Surrogate-model predictions

Compound, Theory, Remark, Result
KCl(110) with a GdTaO4(11-1) overlayer, ML-predicted r²SCAN+rVV10, -, separation work 0.52 J/m^2
TbZn(100) with a Nb3Te(110) overlayer, ML-predicted r²SCAN+rVV10, -, separation work 3.46 J/m^2
RbN3(001) with a MnO2(100) overlayer, ML-predicted r²SCAN+rVV10, -, separation work 0.71 J/m^2
NiS(02-21) with a Co2FeAl(110) overlayer, ML-predicted r²SCAN+rVV10, -, separation work 2.73 J/m^2
Fm-3m LaH2(110) on Pm-3n V3Sb(110), ML-predicted r²SCAN+rVV10, -, separation work 2.51 J/m^2
NdScO3(100) with a tetragonal YSi2(001) overlayer, ML-predicted r²SCAN+rVV10, this method failed a lab check: work of separation, separation work 1.21 J/m^2
Fd-3m Co3O4(100) on Pnnm OsP2(101), ML-predicted r²SCAN+rVV10, -, separation work 2.69 J/m^2
ZnGa2O4(111) with a K3Sb(10-10) overlayer, ML-predicted r²SCAN+rVV10, -, separation work 2.1 J/m^2
Cd(10-11) with a WC(10-10) overlayer, ML-predicted r²SCAN+rVV10, -, separation work 1.84 J/m^2
WSi2(110) with a PtSi(100) overlayer, ML-predicted r²SCAN+rVV10, -, separation work 2.95 J/m^2
TaRu(101) with a Na(100) overlayer, ML-predicted r²SCAN+rVV10, -, separation work 1.42 J/m^2
C2/m TiO(001) on R32 Ni3S2(21-31), ML-predicted r²SCAN+rVV10, -, separation work 2.38 J/m^2
Pd2Ge(11-21) with a PtIn2(110) overlayer, ML-predicted r²SCAN+rVV10, -, separation work 2.13 J/m^2
ZnTe(100) with a TlBr(100) overlayer, ML-predicted r²SCAN+rVV10, -, separation work 0.25 J/m^2
Ta(110) coating on B-ended aluminium diboride-structured TaB2(0001), ML-predicted r²SCAN+rVV10, "this method has passed no lab check, and failed one on pairs that react", ideal work of separation (W_sep) 6.3 J/m^2
ScSe(100) with a HfW2(111) overlayer, ML-predicted r²SCAN+rVV10, -, separation work 2.32 J/m^2
Cu2HgSiTe4(001) with a Pd(100) overlayer, ML-predicted r²SCAN+rVV10, this method failed a lab check: work of separation, separation work 2.27 J/m^2
NdGa2(10-11) with a PtSn(10-10) overlayer, ML-predicted r²SCAN+rVV10, -, separation work 1.91 J/m^2
Cs(110) with a Mo2GaC(10-10) overlayer, ML-predicted r²SCAN+rVV10, -, separation work 0.83 J/m^2
Na(110) coating on thortveitite-structured Y2Si2O7(110), ML-predicted r²SCAN+rVV10, this method failed a lab check: a work of adhesion's change between two substrates, ideal work of separation (W_sep) 0.65 J/m^2
Ca2SiO4(100) with a FePt(101) overlayer, ML-predicted r²SCAN+rVV10, this method failed a lab check: work of separation, separation work 0.56 J/m^2
Ir2Si(100) with a ThTe(100) overlayer, ML-predicted r²SCAN+rVV10, -, separation work 6.09 J/m^2
Cu15Si4(110) with a V3Si(110) overlayer, ML-predicted r²SCAN+rVV10, -, separation work 4.69 J/m^2
Ag2SeO4(011) with a LuPd(110) overlayer, ML-predicted r²SCAN+rVV10, this method failed a lab check: work of separation, separation work 3.34 J/m^2